# Properties predicted by machine learning for possibly hypothetical materials

[ML-HSE06 with spin–orbit coupling] Al0.875Ga0.125As/Al0.25Ga0.75As0.8125Sb0.1875 on GaAs(001) (remark: this method failed a lab check): hole barrier from the first layer into the second = -0.69 eV
[ML-r2SCAN] amorphous Hf55Al36Si6Ir3 oxynitride with 33% N (remark: a learned potential made the glass): static dielectric constant = 16.9
[ML-r2SCAN] W in Pm-3n, dilute S solute: heat of solution from its element = 2.31 eV
[ML-r2SCAN] tetragonal Ta2Sc5B12 in P4mm: plasma frequency = 3.33 eV
[ML-r2SCAN+rVV10] orthorhombic Ga3CsTe4 in Cmmm: hole mass = 0.67 m_e
[ML-RPBE] Ca6Nb7O21 in R-3, (21-31) surface: adsorption energy of C by RPBE = 3.38 eV
[ML-r2SCAN] monoclinic Ga2Ni4In3 in C2/m: predicted band gap = 0.00 eV
[ML-r2SCAN+rVV10 with HSE06 band edges] Pm-3m KMgF3(100) on P63/mmc BN(0001): valence offset (film less substrate) = -2.37 eV
[ML-r2SCAN+rVV10] monoclinic C7H2BrCl2N in P2_1/c: electron effective mass = 4.6 electron masses
[ML-HSE06] monoclinic C6H6Li2O6 in C2/m: predicted band gap = 4.37 eV
[ML-r2SCAN+rVV10 with HSE06 band edges] I41md NbAs(001) on P63mc CdS(10-10) (remark: this method failed a lab check): electron barrier = 0.22 eV
[ML-r2SCAN+rVV10] LaLuO3(100)/NbB(001) (Pnma) stack (remark: this method failed a lab check): work of separation = 2.35 J/m²
[ML-r2SCAN+rVV10 with HSE06 band edges] CuAl(11-2) deposited on rhombohedral Al2O3(0001) (remark: this method failed a lab check): electron barrier = 3.77 eV
[ML-r2SCAN+rVV10] 1L-PbI2 supported on Ag(100): unrelaxed work of separation = 0.40 J/m²
[ML-HSE06] rhombohedral BaMnSe2O8 in R-3, (2-1-112) slab, from the bulk band edges: ionization energy = 7.84 eV
[ML-r2SCAN] Hf4NiAl in P4/mcc, (100) surface: work function = 3.91 eV
[ML-r2SCAN] monoclinic FeHf3Si3 in C2/m, (001) slab: adsorption energy of S by r2SCAN = -2.90 eV
[ML-r2SCAN+rVV10] tetragonal Al3SbP2 in I-4m2, (100) slab: surface energy = 0.96 J/m²
[ML-HSE06] monoclinic IBC6H3F5 in P2_1, (001) slab, from the bulk band edges: ionization energy = 7.22 eV
[an ML model of the study of a defect (r2SCAN+rVV10, against HSE06's band edges)] trigonal ordered CdSe0.8S0.2 in P3m1, Li substituting for Cd (Li_Cd) (remark: further charges may be stable): defect's formation energy in mid-gap, under the growth that favours it = 0.32 eV
[ML-r2SCAN] tetragonal Ba9Ge4O in I4/m (remark: without LO-TO splitting): highest zone-center phonon = 224 cm⁻¹
[ML-r2SCAN+rVV10] a-Hf0.15Ag0.12Te0.07Se0.66 (remark: a learned potential made the glass): density = 6.46 g/cm³
[ML-r2SCAN+rVV10] monoclinic K2N2Ag in C2/m, (201) slab: surface energy = 0.29 J/m²
[ML-r2SCAN] Ca2MgAg3Ge4 in Pmm2: predicted band gap = 0.00 eV
[ML-HSE06] orthorhombic cobalt indate in Immm: predicted band gap = 1.57 eV
[ML-r2SCAN] orthorhombic Au6AgPd5 in Cmmm: predicted band gap = 0.00 eV
[ML-r2SCAN+rVV10 with HSE06 band edges] P42/mnm SnO2(110) on P-3m1 Ge2As2Te5(0001): valence offset (film less substrate) = -3.19 eV
[ML-r2SCAN+rVV10] triclinic C16H10Br2F4N2 in P-1: electron effective mass = 4.9 electron masses
[ML-r2SCAN] tetragonal Nb2Ti2BaO6 in I4/mmm: predicted band gap = 0.00 eV
[ML-HSE06] monoclinic Co3ZrY3N in P2_1/m: predicted band gap = 0.00 eV
[ML-HSE06] monoclinic SnAsO3F in P2_1/c, (10-2) slab, from the bulk band edges: ionization energy = 6.81 eV
[ML-r2SCAN+rVV10 with HSE06 band edges] interface between Ir(001) and LaGaO3(120): electron barrier = 2.82 eV